Calculated results with some random noise added

{"formula": "orthorhombic Si2N2O", "case": "mobile interstitial W in the +2 charge state, unpaired electrons: 2", "xc": "approximate HSE06", "remark": "If the spin changes on the way, to 4 unpaired electrons, the barrier in r2SCAN could be as low as 0.76 eV; If the spin changes on the way, to 4 unpaired electrons, the barrier in HSE06 could be as low as 0.77 eV", "long-range migration barrier (along [0 0 1]) [eV]": 0.52}
{"formula": "bulk 2H-WS2", "case": "diffusing Al interstitials carrying total charge +1", "xc": "approximate HSE06", "remark": "r2SCAN's barrier changed by -0.12 eV from the smaller supercell to the larger, so it may not be converged in the cell's size", "hopping barrier for long-range diffusion (within the (0 0 1) plane) [eV]": 1.37}
{"formula": "NiSi", "sg": "Pnma", "case": "Ge_Ni–V_Ni complex, orthorhombic", "xc": "approximate r2SCAN", "long-range migration barrier (along [0 1 0]) [eV]": 1.92}
{"formula": "Si", "case": "substitutional C on the Si sublattice diffusing with a Si vacancy, q = -1, diamond-cubic, unpaired electrons: 1", "xc": "approximate HSE06", "migration barrier (in all three dimensions) [eV]": 2.65}
{"formula": "wurtzite BeO", "case": "H_int carrying total charge +1", "xc": "approximate r2SCAN", "migration energy (within the (0 0 1) plane) [eV]": 0.79}
{"formula": "ZrSiO4", "sg": "I41/amd", "case": "P_int in charge state -1, zircon-type", "xc": "approximate r2SCAN", "migration enthalpy (along [0 0 1]) [eV]": 0.91}
{"formula": "Al2O3", "sg": "R-3c", "case": "In_i^+3, corundum", "xc": "approximate r2SCAN", "activation energy for migration (in all three dimensions) [eV]": 3.57}
{"formula": "YOF", "sg": "R-3m", "case": "migration of interstitial Ga, rhombohedral, charge +3", "xc": "approximate r2SCAN", "remark": "In r2SCAN a form with the displaced host atom further from the guest, or the host further rearranged, lies up to 0.4 eV below the lowest compact form; In r2SCAN the search met a form with two or more host atoms on other elements' sites, 2.1 eV under the path's top", "migration enthalpy (within the (0 0 1) plane) [eV]": 1.96}
{"formula": "GeO2", "case": "mobile interstitial Zr carrying total charge +4, rutile", "xc": "approximate r2SCAN", "remark": "In r2SCAN a form with the displaced host atom further from the guest, or the host further rearranged, lies up to 0.6 eV below the lowest compact form", "migration energy (in all three dimensions) [eV]": 1.87}
{"formula": "bulk 2H-MoS2", "case": "0 state of mobile interstitial C", "xc": "approximate r2SCAN", "migration barrier (within the (0 0 1) plane) [eV]": 2.28}
{"formula": "C", "sg": "Fd-3m", "case": "O_C + V_C complex carrying total charge -1, diamond-cubic, unpaired electrons: 3", "xc": "approximate HSE06", "remark": "The lowest form's or the saddle's largest moves, in the smaller cell and then in HSE06, add up to over 0.8 Å, so HSE06's value is less sure; If the spin changes on the way, to 1 unpaired electrons, the barrier in r2SCAN could be as low as 4.81 eV; If the spin changes on the way, to 1 unpaired electrons, the barrier in HSE06 could be as low as 5.16 eV", "migration barrier (in all three dimensions) [eV]": 5.24}
{"formula": "SiC", "sg": "F-43m", "case": "migration of interstitial Pt, 3C, charge +2", "xc": "approximate r2SCAN", "diffusion barrier (in all three dimensions) [eV]": 2.45}
{"formula": "ZnS", "sg": "F-43m", "case": "diffusing Be interstitials with charge +2, zinc-blende", "xc": "approximate r2SCAN", "migration barrier (in all three dimensions) [eV]": 1.37}
{"formula": "wurtzite GaN", "case": "Ag(i) [+1]", "xc": "approximate HSE06", "kinetic barrier to long-range diffusion (within the (0 0 1) plane) [eV]": 0.6}
{"formula": "BN", "sg": "P63/mmc", "case": "Ru atom at an interstitial site, q = +2, hexagonal", "xc": "approximate r2SCAN", "diffusion barrier (within the (0 0 1) plane) [eV]": 2.58}
{"formula": "YF3", "sg": "Pnma", "case": "interstitial Ga atoms in charge state +3, orthorhombic", "xc": "approximate r2SCAN", "diffusion barrier (along [0 1 0]) [eV]": 2.28}